Rough figures, taken from calculations and perturbed at random.

Within approximate HSE06+SOC, the Ec(In0.875Ga0.125As0.5P0.5) - Ec(InAs0.9375P0.0625) for the junction between InAs1−xPx (x = 0.0625) and In0.875Ga0.125As0.5P0.5 grown on GaSb(001) comes to 0.2 eV.
What does approximate HSE06+SOC give for the Ec(Al0.3125Ga0.6875Sb) - Ec(GaSb) of the junction between GaSb and AlxGa1−xSb (x = 0.3125) grown on GaSb(001)? about 0.22 eV.
Turning to the junction between InSb and CdxMg1−xTe (x = 0.0625) grown on InSb(110) (remark: this method failed a lab check: barrier for electrons), the approximate HSE06+SOC Ec(Cd0.0625Mg0.9375Te) - Ec(InSb) amounts to about 0.98 eV.
The value we adopt for the approximate HSE06+SOC Ec(In0.0625Ga0.9375As0.6875P0.3125) - Ec(Ge) of the junction between Ge and In0.0625Ga0.9375As0.6875P0.3125 grown on GaAs(110) (remark: this method failed a lab check: barrier for electrons) is 0.1 eV.
System: the junction between CaSnO3 and KNbO3 grown on CaSnO3(001) (remark: this method failed a lab check: barrier for electrons); functional: approximate dielectric-dependent hybrid+SOC; Ec(KNbO3) - Ec(CaSnO3): -1.35 eV.
Applied to the junction between InAs and InxAl1−xAs (x = 0.8125) grown on InAs(110), approximate HSE06+SOC gives the Ec(In0.8125Al0.1875As) - Ec(InAs) as 0.0 eV.
What does approximate HSE06+SOC give for the Ec(In0.75Al0.125Ga0.125As) - Ec(InP) of the junction between InP and In0.75Al0.125Ga0.125As grown on InP(001)? about -0.51 eV.
With exchange and correlation described by approximate dielectric-dependent hybrid+SOC, the Ec(KNbO3) - Ec(NaTa0.25Nb0.75O3) for the junction between NaTaxNb1−xO3 (x = 0.25) and KNbO3 grown on KNbO3(001) (remark: this method failed a lab check: barrier for electrons) is -0.51 eV.
Approximate dielectric-dependent hybrid+SOC Ec(β-AlGaO3) - Ec(β-Ga2O3) for the junction between β-Ga2O3 and β-AlGaO3 grown on β-Ga2O3(001): 0.80 eV.
The approximate HSE06+SOC number for the Ec(AlAs0.1875P0.8125) - Ec(GaP) of the junction between GaP and AlAs1−xPx (x = 0.8125) grown on In0.0625Ga0.9375P(001) is -0.63 eV.
The approximate HSE06+SOC functional places the Ec(Si0.125Ge0.875) - Ec(Si0.9375Sn0.0625) for the junction between Si1−xSnx (x = 0.0625) and Si1−xGex (x = 0.875) grown on Si0.5Ge0.5(001) at about 0.36 eV.
Our approximate HSE06+SOC estimate of the Ec(In0.9375Al0.0625P) - Ec(GaAs0.3125Sb0.6875) for the junction between GaAs1−xSbx (x = 0.6875) and InxAl1−xP (x = 0.9375) grown on InP(110) is about -0.20 eV.
Approximate HSE06+SOC puts the Ec(GaAs0.4375P0.5625) - Ec(Al0.4375Ga0.5625As0.5P0.5) for the junction between Al0.4375Ga0.5625As0.5P0.5 and GaAs1−xPx (x = 0.5625) grown on GaAs0.4375P0.5625(001) at about 0.13 eV.
Entry for the junction between GaSb and InAs grown on GaSb(001): approximate HSE06+SOC Ec(InAs) - Ec(GaSb) = -1.1 eV.
For the junction between MgS1−xSex (x = 0.5) and GaAs grown on GaAs(110) (remark: this method failed a lab check: barrier for electrons), the Ec(GaAs) - Ec(MgS0.5Se0.5) at the approximate HSE06+SOC level of theory is -0.31 eV.
Approximate HSE06+SOC predicts the Ec(Al0.875Ga0.125P0.75Sb0.25) - Ec(GaAs) for the junction between GaAs and Al0.875Ga0.125P0.75Sb0.25 grown on GaAs(001) to be about 0.05 eV.
The table lists the approximate HSE06+SOC Ec(Hg0.3125Zn0.5Mg0.1875S0.5625Te0.4375) - Ec(InP) for the junction between InP and Hg0.3125Zn0.5Mg0.1875S0.5625Te0.4375 grown on InP(110) (remark: this method failed a lab check: barrier for electrons) as -0.15 eV.
